Predictions of a model fitted to DFT for materials that may not exist (not calculations)

1. ScMoC2 (Pnma, No. 62), neutral V_{C} defect: ML-r²SCAN change of the net moment by a vacancy -0.001 μB